{"formula": "amorphous Nb52As18Se30", "xc": "ML-r2SCAN+rVV10", "remark": "a learned potential made the glass", "density [g cm⁻³]": 6.7}
{"formula": "non-crystalline As43Mg14W43", "xc": "ML-r2SCAN+rVV10", "remark": "a learned potential made the glass", "density [g cm⁻³]": 10.1}
{"formula": "non-crystalline As19Si40Te41", "xc": "ML-r2SCAN+rVV10", "remark": "a learned potential made the glass", "density [g cm⁻³]": 4.2}
{"formula": "amorphous B67Ta22Al11 oxide", "xc": "ML-r2SCAN+rVV10", "remark": "a learned potential made the glass", "density [g cm⁻³]": 3.7}
{"formula": "non-crystalline ZrO2-Nb2O5-HfO2 (27 mol% HfO2 and 22.7 mol% Nb2O5, balance ZrO2)", "xc": "ML-r2SCAN+rVV10", "remark": "a learned potential made the glass", "density [g cm⁻³]": 5.9}
{"formula": "amorphous As13Zr10Se47S30", "xc": "ML-r2SCAN+rVV10", "remark": "a learned potential made the glass", "density [g cm⁻³]": 3.8}
{"formula": "non-crystalline Si0.66B0.26Ca0.08OxNy (N/(N+O) = 0.2)", "xc": "ML-r2SCAN+rVV10", "remark": "a learned potential made the glass", "density [g cm⁻³]": 2.3}
{"formula": "non-crystalline Hf0.57Si0.27Zr0.16O2", "xc": "ML-r2SCAN+rVV10", "remark": "a learned potential made the glass", "density [g cm⁻³]": 6.8}
{"formula": "non-crystalline PbO-Bi2O3-TiO2-La2O3 (19.4 mol% TiO2, 12.7 mol% Bi2O3 and 8.5 mol% La2O3, balance PbO)", "xc": "ML-r2SCAN+rVV10", "remark": "a learned potential made the glass", "density [g cm⁻³]": 7.5}
{"formula": "non-crystalline Al0.51Zn0.49OxNy (N/(N+O) = 0.09)", "xc": "ML-r2SCAN+rVV10", "remark": "a learned potential made the glass", "density [g cm⁻³]": 4.1}
{"formula": "a-Ge28La72", "xc": "ML-r2SCAN+rVV10", "remark": "a learned potential made the glass", "density [g cm⁻³]": 6.2}
{"formula": "a-Cu43Fe28Ga6Ta23", "xc": "ML-r²SCAN", "remark": "a learned potential made the glass", "density [g cm⁻³]": 11.1}
{"formula": "non-crystalline ZrO2-MgO-HfO2 (21 mol% MgO and 8 mol% HfO2, balance ZrO2)", "xc": "ML-r2SCAN+rVV10", "remark": "a learned potential made the glass", "density [g cm⁻³]": 5.5}
{"formula": "non-crystalline Se64Ta36", "xc": "ML-r2SCAN+rVV10", "remark": "a learned potential made the glass", "density [g cm⁻³]": 8.0}
{"formula": "non-crystalline ZrO2-HfO2-Al2O3 (37.9 mol% HfO2 and 2.6 mol% Al2O3, balance ZrO2)", "xc": "ML-r2SCAN+rVV10", "remark": "a learned potential made the glass", "density [g cm⁻³]": 6.9}
{"formula": "amorphous Ag7Se93", "xc": "ML-r2SCAN+rVV10", "remark": "a learned potential made the glass", "density [g cm⁻³]": 4.6}